- orthorhombic Na₃Sc₃Pd₂PbF₁₈ (Pmma, orthorhombic): ML-DFT-r2SCAN m_h 12 m_e
- orthorhombic Cu₃Ga₂VO₆ (Cmcm, orthorhombic): ML-r²SCAN+U m_h 5 m_e